1. SrSe (Fm-3m), Sr migration by the vacancy mechanism, charge: 2, path: the easiest: ML-HSE06 on a learned potential's paths migration barrier 1.80 eV
2. rhombohedral Cu₃NbSeS₃ (R3m), S diffusion via vacancies, ion charge: -2, path: the easiest: ML-r2SCAN+rVV10 on a learned potential's paths migration barrier 1.41 eV